A fitted model's guesses for real and hypothetical materials (not first-principles results):

Calculations on Tm2BaGe2 (P4/mbm) with ML-r²SCAN yield an interband part of Im ε(ω) at a photon energy of 3 eV of 13.

With ML-r²SCAN+rVV10 shifted to the HSE06 gap, we obtain for Sc2P2Te5 (P-3m1) a threshold energy for direct absorption of 1 per micrometer of 1.1 eV.